Wherever a method is named below, the value is a machine-learned estimate of what it would give, not a calculation or measurement. Some random noise has been added.

System: the (Moᵢ + Cᵢ) complex in ZrSiO₄ (I4₁/amd); functional: estimated HSE06; complex binding energy (positive if bound) for neutral pair from neutral constituents: 5.2 eV.
For Fe on La's site next to W on La's site in rhombohedral LaAlO3 (R-3c), the E_bind (energy cost of separating the pair) for neutral defects at the estimated HSE06 level of theory is about 1.62 eV.
Evaluating the relaxed work of adhesion for the AgMg(110)/IrO₂(100) interface after the addition of 9.4e14 hydrogen atoms per square centimetre (remark: not checked against measurements) with estimated r2SCAN gives about 2.55 J m-2.
Question: For the molybdenum–nickel complex (Mo<sub>i</sub>–Ni<sub>Si</sub>) in HfSiO<sub>4</sub> (#141), what is the pair binding energy (isolated defects minus complex) for neutral defects in estimated HSE06? Answer: 7.64 eV.
With estimated HSE06, the E_bind (energy cost of separating the pair) for neutral defects for vanadium on N's site next to interstitial S in Si2N2O (Cmc21) is 2.5 eV.
